Approximate values from a learned model for real and hypothetical materials:

With ML-r2SCAN, we obtain for the yttrium titanium chromium nitride Y2Ti2Cr2N (I4/mmm) a least unscreened plasma energy over polarisations of 1.7 eV.

Calculations on the strontium ruthenium carbide Sr2Ru7C8 (P42/m) with ML-r2SCAN yield a states at Fermi level of 0.30 per eV per atom.

With ML-r2SCAN, we obtain for Hf2Zr3O2 (C2/m) a magnetic moment of 0.00 μB/atom.

Calculations on intermetallic Sc4Pt3Al16 (P4/mmm) with ML-r2SCAN yield an interband ε2 (1.25 eV) of 31.

Calculations on Pnma K2SO4(100) on P63/mmc SrIn2P2(0001) with ML-r2SCAN+rVV10 yield an interface dipole of -2.1 eV.

With ML-r2SCAN, we obtain for intermetallic Ru6Nb3Zn (P21/m) a highest plasma frequency of 3.2 eV.

Calculations on the strontium titanium nitride SrTiN2 (I41/amd) with ML-HSE06 yield an estimated band gap with spin-orbit coupling of 1.4 eV.

With ML-r2SCAN, we obtain for intermetallic Mn6CoPd (P4/mmm) a resistivity times mean free path along worst axis of 22 ×10⁻¹⁶ Ω m².

Calculations on tetragonal AgGaS2(101) grown on CuLaON(001) [P4/nmm] with ML-r2SCAN+rVV10 yield a shortest distance across of 2.1 Å.

With ML-r2SCAN+rVV10 with HSE06 band edges, we obtain for hexagonal BN(0001)/cubic SrTiO3(100) a conduction offset (film less substrate) of 2.4 eV.

With ML-r2SCAN+rVV10, we obtain for Os(0001) on BaWO4(101) (scheelite structure) a spacing of 2.3 Å.

Calculations on the molybdenum tungsten nitride Mo4W6N5 (Pmmn) with ML-r2SCAN yield a permittivity at 633 nm (ε1) of 9.